ZrNbF₂S₂ [Imm2] was studied in ML-r²SCAN, where its solar absorptance of an opaque sample equals 69.3 %.